Predictions of a model fitted to DFT (not first-principles results):

ML-DFT (r2SCAN) predicts that Ti6IrPt5 (Immm) has a largest sphere-integrated spin magnetisation of 0.60 μB. ML-DFT (r2SCAN) gives Al8 Fe5 Ga3 V18 (P2/m, monoclinic) a largest sphere-integrated spin magnetisation of 2.19 μB.